Estimates, from a fitted model

ML-estimated band gap [eV]:
Sr2Ni0.44Zn0.56TeO6, 3.85
In1.79Cu0.21Se2.65, 1.25
Li6ZnSe3.9S0.1, 3.45
ordered Hf0.25Zr0.75S2, 1.69
TlBiP2O6, 3.41
Cs2Y4Cu4S9, 2.10
TiIrSb0.94Mg0.06, 1.82
Y13HBr3O13Cl9, 5.83
RbAsHg, 0.17
SrGa2GeO6, 4.76
Cs2IrBr6, 1.41
Sr2.51Ag0.49O4, 1.84
Rb3Au3O8, 2.20
Be3O2Se, 4.88
K4Hf3As14, 0.86
Sr7Gd6Se15S, 2.39
Na1.6K0.4Te, 2.44
NaSc(WO4)2, 4.15
Cs2Sr6Se7, 3.28
CoHg3(OCl2)2, 2.61
C0.6Si0.4, 2.88
Ti7Pb3O15, 2.53
hexagonal FeI1.5Br1.5O9 (P63), 2.28
SrHf0.85Ti0.15O3, 4.46
LiInCu3Se4, 1.35
K3AgSn3S8, 2.25
HgW0.98Bi0.02O4, 3.56
Li3.95Cu0.05PbSe3, 1.63
Sn3WO0.78N5.22, 1.95
Pr2Ge2Te7, 0.43
PbBAsO5, 4.27
MgInBiS4, 1.71